Task: estimate the ML-r²SCAN+rVV10 with HSE06 band edges result for Sr(111) on Ta2O5(110) (B-type pentoxide structure).
Answer: n-SBH 0.55 eV

Task: estimate the ML-DFT (r2SCAN) result for the (103) Th2N2Po surface in I4/mmm, #139 (from the bulk band edges).
Answer: IP 3.99 eV

Q: What does ML-DFT (r2SCAN) give for amorphous Ni0.72Ta0.1Al0.1Nb0.08 alloy (remark: a learned potential made the glass)?
A: The formation energy per atom is -0.20 eV atom⁻¹.

Task: estimate the ML-r²SCAN+U result for Y4Co3MnO12 in P-1.
Answer: hole effective mass m_h* 1.93 mₑ

Task: estimate the ML-r²SCAN+rVV10 result for a-Si0.43B0.24Ga0.19W0.14Ox (remark: a learned potential made the glass).
Answer: elastic modulus (E) 45.1 GPa

Q: What does ML-DFT (r2SCAN) give for CdBa2B6O12 in P-1, #2?
A: The incompressibility is 55 GPa.

Task: estimate the ML-DFT (r2SCAN) result for the Al(Ir) alloy at 450 K.
Answer: segregation free energy at grain boundaries (ΔF_seg) -0.63 eV

Task: estimate the ML-r²SCAN+rVV10 result for RhI2Br in C2/m, #12.
Answer: effective mass of electrons 1.18 mₑ